{"compound": "CaCu2Ge2(001)", "space_group": "I4/mmm", "method": "ML-r²SCAN", "workfunction [eV]": 2.78}
{"compound": "Fe2Pd5Pt5(001)", "space_group": "C2/m", "method": "ML-r²SCAN", "workfunction [eV]": 4.93}
{"compound": "Bi5Hg3(321)", "space_group": "I4/mcm", "method": "ML-r²SCAN", "workfunction [eV]": 4.08}
{"compound": "Pt4Cu3(001)", "space_group": "Immm", "method": "ML-r²SCAN", "workfunction [eV]": 5.34}
{"compound": "Sc5NiRh4(113)", "space_group": "P4/mmm", "method": "ML-r²SCAN", "workfunction [eV]": 3.55}
{"compound": "HfZnCo(102)", "space_group": "Pnma", "method": "ML-r²SCAN", "workfunction [eV]": 4.02}
{"compound": "La2PdGa7(110)", "space_group": "P-4m2", "method": "ML-r²SCAN", "workfunction [eV]": 3.75}
{"compound": "NbTe3(100)", "space_group": "P21/m", "method": "ML-r²SCAN+rVV10", "workfunction [eV]": 4.76}
{"compound": "AlZn2(010)", "space_group": "Cmcm", "method": "ML-r²SCAN+rVV10", "workfunction [eV]": 4.44}
{"compound": "Ac5Pb3Ga(11-20)", "space_group": "P63/mcm", "method": "ML-r²SCAN", "workfunction [eV]": 3.43}
{"compound": "WSi(210)", "space_group": "Pnma", "method": "ML-r²SCAN", "workfunction [eV]": 4.67}
{"compound": "V6ZnPd5(110)", "space_group": "Immm", "method": "ML-r²SCAN", "workfunction [eV]": 4.22}